Surrogate-model predictions for known or invented materials (not calculations):

With ML-DFT (r2SCAN), we obtain for rhombohedral SrCu₄Ge₃P₂Rh₅ (#160) an interband ε2 averaged over 800–2500 nm of 27.7.